Estimated by a model fitted to DFT

Crystal & System & Theory & Binding energy (positive if they attract) (F_i(-1) + Ni_i(0) → F_i–Ni_i(-1)) [eV] \\
\hline
wurtzite GaN & defect pair of a Ni interstitial defect and a F interstitial defect (Ni$_{i}$–F$_{i}$) & ML-DFT-HSE06 & 0.43 \\